Predictions of a model fitted to DFT for known or invented materials (not calculations)

Q: What does ML-DFT-HSE06 give for tetragonal RbSbO<sub>3</sub> in P4<sub>2</sub>/m?
A: The predicted least direct gap is 3.89 eV.

Q: What does ML-r2SCAN+rVV10 give for triclinic C<sub>16</sub>H<sub>13</sub>BrNb<sub>2</sub>O<sub>2</sub> in P-1?
A: The predicted least direct gap is 2.40 eV.

Q: What does ML-DFT-HSE06 give for CaPt(GaO3)2 in R-3?
A: The predicted least direct gap is 4.49 eV.

Q: What does ML-r2SCAN+rVV10 give for C2GeO4 in P21/c?
A: The predicted least direct gap is 3.42 eV.

Q: What does ML-r2SCAN+U give for tetragonal Np<sub>2</sub>RaRb<sub>2</sub>O<sub>7</sub> in I4/mmm?
A: The predicted least direct gap is 1.49 eV.

Task: estimate the ML-DFT-HSE06 result for rhombohedral Ca<sub>2</sub>Sr<sub>6</sub>As<sub>2</sub>Se<sub>5</sub> in R-3m.
Answer: predicted least direct gap 2.10 eV

Q: What does ML-DFT-HSE06 give for Nd3MnGaTe7 in P63 (remark: 4f levels left out)?
A: The predicted least direct gap is 1.68 eV.

Q: What does ML-DFT-HSE06 give for monoclinic Cd<sub>2</sub>CaBr<sub>6</sub> in C2/m?
A: The predicted least direct gap is 4.35 eV.